Neural-network predictions for materials that may not exist (not calculations).

1. Mn2Zn2Ni2Bi17As6 in Pnma: ML-r2SCAN+rVV10 magnetic polarization J 0.00 T
2. Zn$_{0.625}$Mg$_{0.375}$S$_{0.9375}$Te$_{0.0625}$–aluminum phosphide heterointerface, strained to GaP (001): ML-HSE06+SOC estimated bandgap of AlP 2.2 eV